# Properties predicted by machine learning for materials that may not exist (not first-principles results)

## Li7Mn9O32Rh7 (space group P1)
ML-r2SCAN+U results
remark: without LO-TO splitting
top zone-centre optical mode: 684 cm⁻¹

## AsF5Sr (space group Pbcm)
ML-DFT (r2SCAN) results
effective mass of holes: 5 m_0

## AgGaS4Zn2 (space group I-42m), Zn/Ag site exchange, charge: 0
ML-r2SCAN+rVV10 results
site-exchange energy for two neighboring atoms: 0.3 eV

## film of Cd on In2AsP(001)
ML-DFT (r2SCAN) results
interfacial energy γ: 0.5 J m⁻²

## Au4Ba2MgSn3 (space group P-4m2)
ML-DFT (r2SCAN) results
predicted energy gap: 0.0 eV

## Fe4HgMg2MoO22S4 (space group F-43m), absolute temperature 300 K
ML-r2SCAN+U results
isotope-pure lattice thermal conductivity (LTC): 1.3 W/(m·K)

## CoNi2PtTe6 (space group R3)
ML-DFT (r2SCAN) results
formation energy from the elements: -0.2 eV per atom

## a-S27Se19Si54
ML-r2SCAN+rVV10 results
remark: a learned potential made the glass
formation energy: -0.3 eV per atom

## nitrogen in tantalum at 500 K
ML-DFT (r2SCAN) results
free energy change per solute atom on segregation from the bulk to grain boundaries: -1.3 eV

## amorphous Ta32Hf30Si25Al13 oxide
ML-DFT (r2SCAN) results
remark: a learned potential made the glass
static relative permittivity: 12

## amorphous Sb31Zn16Se53
ML-r2SCAN+rVV10 results
remark: a learned potential made the glass
gravimetric density: 5.2 g/cm^3

## Cr(110) on CoSi(110) (FeSi structure)
ML-r2SCAN+rVV10 results
remark: this method failed a lab check
work of separation: 4.0 J m⁻²

## Ba2O6ScV (space group Fm-3m), absolute temperature 300 K
ML-DFT (r2SCAN) results
isotope-pure lattice thermal conductivity (LTC): 5 W/(m·K)

## NiRuGa2 (space group P4/mmm)
ML-PBEsol + spin-orbit coupling results
intrinsic resistivity at 300 K: 9 μΩ·cm

## a-W0.53Zn0.24Ge0.23O2.29
ML-r2SCAN+rVV10 results
remark: a learned potential made the glass
E: 44 GPa

## FGdMoO4 (space group P2_1/c)
ML-DFT (r2SCAN) results
remark: without LO-TO splitting
top zone-centre optical mode: 969 cm⁻¹

## Pa-3 SrN2O6(110) on P4_2/m PdS(001)
ML-r2SCAN+rVV10 with HSE06 band edges results
valence band step from PdS to SrN2O6: -3.4 eV

## RbNiPaTe3 (space group P21/m), neutral Pa vacancy, Pa-rich
ML-r2SCAN+rVV10 results
E_f: 3.8 eV

## As3O8Rb (space group C2/c)
ML-DFT (r2SCAN) results
static dielectric constant: 8

## (013)-oriented La3RhS6 surface (space group F222)
ML-RPBE results
DFT (RPBE) adsorption energy for S*: -0.4 eV

## (11-1)-oriented Ge3IrY3 surface (space group C2/m)
ML-RPBE results
CO adsorption energy (RPBE): -1.8 eV

## AlO6TaV (space group P4_2nm)
ML-r2SCAN+U results
electron effective mass m*: 7 m_0

## Pb0.5Sr0.5TiO3/Sr0.5Ca0.5Hf0.25Sn0.75O3 heterostructure, strained to KTa0.25Nb0.75O3 (001)
an ML model of a dielectric-dependent hybrid + spin-orbit coupling results
remark: this method failed a lab check
conduction band step from Sr0.5Pb0.5TiO3 to Sr0.5Ca0.5Hf0.25Sn0.75O3: 1.2 eV

## Ti2V3Si16W3 (space group P4/mmm)
ML-DFT (r2SCAN) results
predicted energy gap: 0.0 eV

## F6In2Mn (space group Imma)
ML-DFT (r2SCAN) results
rigidity modulus: 21 GPa

## CuMnPt (space group Pmm2)
ML-DFT (r2SCAN) results
rigidity modulus: 67 GPa

## CrB2 (chromium diboride) (space group P6/mmm)
ML-r2SCAN, quasi-harmonic to first order results
direction-averaged linear expansion coefficient α_L(300 K) computed with the r2SCAN functional: 7 10⁻⁶/K

## (131)-oriented OSe7Y8 surface (space group Cmmm)
ML-DFT (r2SCAN) results
specific surface energy: 0.6 J m⁻²

## Pb0.5Ba0.5TiO3/NaNbO3 heterostructure, strained to SrTiO3 (001)
an ML model of a dielectric-dependent hybrid + spin-orbit coupling results
remark: this method failed a lab check
valence band step from NaNbO3 to Ba0.5Pb0.5TiO3: 1.2 eV

## Ac3Al2H27Ir2Os3 (space group P1)
ML-GW (G₀W₀@r2SCAN) results
predicted energy gap: 3.8 eV

## AgNbO3/SrTi0.75Zr0.25O3 heterostructure, strained to SrTiO3 (001)
an ML model of a dielectric-dependent hybrid + spin-orbit coupling results
remark: this method failed a lab check
conduction band step from AgNbO3 to SrZr0.25Ti0.75O3: 0.7 eV

## Ga0.8125Al0.1875As/Al0.9375In0.0625P heterostructure, strained to GaAs (001)
ML-HSE06 + spin-orbit coupling results
remark: this method failed a lab check
conduction band step from Al0.1875Ga0.8125As to In0.0625Al0.9375P: -0.4 eV